Task: estimate the ML-r2SCAN+rVV10 shifted to the HSE06 gap result for K₂GeSe₂ (P2₁/c, monoclinic).
Answer: birefringence at 589 nm 0.5

Task: estimate the ML-r2SCAN+rVV10 shifted to the HSE06 gap result for RbSbBr4 (C2/c).
Answer: birefringence at 589 nm 0.12

Task: estimate the ML-r2SCAN shifted to the HSE06 gap result for K2Sc4O7 (P-31m).
Answer: birefringence at 589 nm 0.06

Q: What does ML-r2SCAN+U shifted to the HSE06 gap give for CaLaNbTeO₆ (Pc, monoclinic)?
A: The birefringence at 589 nm is 0.14.

Q: What does ML-r2SCAN shifted to the HSE06 gap give for K₂CuScF₇ (C2/c, monoclinic)?
A: The birefringence at 589 nm is 0.03.

Task: estimate the ML-r2SCAN+rVV10 shifted to the HSE06 gap result for C₁₂H₈ZnN₂O₄ (Cc, monoclinic).
Answer: birefringence at 589 nm 0.3

Q: What does ML-r2SCAN+rVV10 shifted to the HSE06 gap give for P₁₃H₁₆N₄O₄Te (P1̄, triclinic)?
A: The birefringence at 589 nm is 0.4.

Task: estimate the ML-r2SCAN+U shifted to the HSE06 gap result for Mg₂CoNb₂O₈ (Cmce, orthorhombic).
Answer: birefringence at 589 nm 0.05

Task: estimate the ML-r2SCAN shifted to the HSE06 gap with spin–orbit coupling result for ordered Al₂AtBr₀.₅Cl₀.₅O₂ (Pna2₁, orthorhombic).
Answer: birefringence at 589 nm 0.11

Task: estimate the ML-r2SCAN+rVV10 shifted to the HSE06 gap result for Cs₂NaTlCl₄ (P2/m, monoclinic).
Answer: birefringence at 589 nm 0.023

Q: What does ML-r2SCAN+U shifted to the HSE06 gap give for Mn₂Fe₃Ta(PO₄)₆ (R3, rhombohedral)?
A: The birefringence at 589 nm is 0.017.

Q: What does ML-r2SCAN shifted to the HSE06 gap give for BaLa₂Ga₂As₄ (P2₁/c, monoclinic)?
A: The birefringence at 589 nm is 0.3.